About these data: all values are estimated by a machine-learned model of the named method and are neither calculated nor measured. Some random noise has been added.

For a system consisting of substitutional Sn on the Si site placed at the RuO2 (rutile type)-on-Si(001) interface (remark: an idealized interface), the ML-r2SCAN interface segregation energy is -0.5 eV.
[ML-r2SCAN] The dopant segregation energy (positive if the dopant prefers the semiconductor interior to every interface site) for Zn at a site normally held by Si at the Si(001) face beneath a layer of Nb3Ge (A15) (remark: an idealized interface) is -1.8 eV.
Turning to an extra Zr atom between lattice sites sitting between the amorphous Ta0.6Si0.4O2.3 film and the Si(001) surface (remark: an idealized interface; a learned potential made the glass), the ML-r2SCAN dopant segregation energy (best interface site relative to the semiconductor interior, negative if the interface is preferred) amounts to about -2.02 eV.
Checked the ML-r2SCAN segregation energy (energy change on moving the dopant from inside the semiconductor to its most stable interface site) for the ZrAg (relaxed from COD 1509569)/Si(001) interface with Ga at a site normally held by Si (remark: an idealized interface) and got -1.1 eV.
Applied to the amorphous Dy0.9Si0.1O1.55/SiGe(001) interface with interstitial B (remark: an idealized interface; a learned potential made the glass), ML-r2SCAN gives the dopant segregation energy (positive if the dopant prefers the semiconductor interior to every interface site) as -7.32 eV.
For one Sc atom in an interstitial position at the plane of contact between Yb and SiGe(001) (remark: an idealized interface), the ML-r2SCAN best-site segregation energy is -1.3 eV.
The segregation energy (final minus initial energy as the dopant leaves the semiconductor interior for the best interface site) that ML-r2SCAN assigns to a substitutional P atom at the Si(110) face beneath a layer of PdGa (remark: an idealized interface) is about -1.2 eV.
The ML-r2SCAN data give the interfacial segregation energy for the N interstitial at the interface between Y2Au and Si(001) (remark: an idealized interface) as -2.7 eV.
The value we adopt for the ML-r2SCAN interfacial segregation energy (energy at the preferred interface site, taking the semiconductor interior as zero) of one Ru atom in an interstitial position placed at the LaSn3-on-Si(110) interface (remark: an idealized interface) is -1.8 eV.
Modelling one Au atom in an interstitial position at the interface of Si(001) with an overlayer of YH2 (relaxed from COD 9009050) (remark: an idealized interface) with ML-r2SCAN, one finds that the segregation energy per atom (most stable interface position minus a position inside the semiconductor) is -1.6 eV.
ML-r2SCAN | an interface between Y and Si(110) containing a substitutional Al atom (remark: an idealized interface) | minimum segregation energy (interface minus semiconductor interior, at the most favourable site) | -0.8 eV
ML-r2SCAN dopant segregation energy (best interface site relative to the semiconductor interior, negative if the interface is preferred) for a single Ga atom replacing Si at the interface of SiGe(110) with an overlayer of TaSi2 (remark: an idealized interface): -0.9 eV.
The ML-r2SCAN interfacial segregation energy for the Sc_i defect located at the Si(001)/Sc boundary (remark: an idealized interface) is about -1.9 eV.
Entry for Se substituting for Si at the interface between ZrSi2 and Si(110) (remark: an idealized interface): ML-r2SCAN segregation energy (energy change on moving the dopant from inside the semiconductor to its most stable interface site) = -2.2 eV.
At the ML-r2SCAN level, the interface segregation energy (lowest-energy interface site minus semiconductor bulk site) for Se occupying one Ge site at the interface of Ge(110) with an overlayer of YSi (CrB type) (remark: an idealized interface) is -3.1 eV.
[ML-r2SCAN] The segregation energy (negative when the best interface site is more stable than a site inside the semiconductor) for C occupying one Si site at the interface of SiGe(001) with an overlayer of amorphous Ti0.8Si0.2O2 (remark: an idealized interface; a learned potential made the glass) is -1.09 eV.
The ML-r2SCAN value of the segregation energy (negative when the best interface site is more stable than a site inside the semiconductor) for interstitial W at the interface of Si(110) with an overlayer of YGe (CrB type) (remark: an idealized interface) is -3.0 eV.
